Estimates, from a fitted model

Columns: ML-estimated volume per atom V₀ [Å³]; ML-estimated modulus of rigidity [GPa]; ML-estimated melting temperature [K]; ML-estimated total thermal conductivity [W/mK]; ML-estimated incompressibility [gigapascals]
BaRb2C | 42, 5.1, 790, 1.41, 13.4
Ca6GaF14 | 13.1, 38.0, 1400, 3.64, 85
CsIn3S5 | 27, 15.9, 1200, 1.05, 29.1
K3FeSi2O7 | 15.0, 28.2, 1300, 2.49, 64
Te1.6C0.4O5 | 13.6, 25.1, 870, 2.02, 41.8
La3O4 | 16.9, 39.8, 2400, 6.1, 111
Br4Mo5O17 | 16.2, 17.0, 690, 2.26, 32.2
Nb0.9Ta2.1Sn0.9 | 18.4, 48.4, 2200, 10.8, 178
AsH4SbI6 | 29, 5.7, 390, 0.72, 11.2
Sr2HfSiO6 | 12.2, 101, 2500, 4.38, 177
Er3FeWS3O6 | 14.6, 54, 1700, 2.04, 123
VCl5 | 26, 5.7, 320, 1.28, 9.5
SrFe0.95Mn0.05O2.979 | 11.6, 77, 1700, 5.2, 145
CsLi2H4Cl3O2 | 16.3, 8.6, 550, 0.78, 17.0
Ag3Tl2As3O12 | 14.0, 21.9, 1000, 1.70, 79
LiGaCu6W5S20 | 22, 15.9, 1000, 2.10, 29.1
trigonal SrCo2Sb2 (P-3m1) | 21, 29.6, 1300, 11.2, 53
Ho5As2ClO10 | 14.6, 47.0, 1800, 1.70, 107
Y2Ga3Si2 | 19.0, 56, 1400, 21.4, 85
K4.75Rb0.25Zn4Sn5H4NO17 | 14.0, 29.5, 1200, 1.65, 67
HfMgNi | 17.6, 37.8, 1400, 14.7, 100
Ta2GaMo2Se4S4 | 20, 36.7, 1400, 1.73, 70
RbSm2Tl3Se5 | 31, 17.6, 1200, 0.66, 29.3
monoclinic NaAs5S7 (P21/m) | 23, 11.6, 640, 1.08, 19.3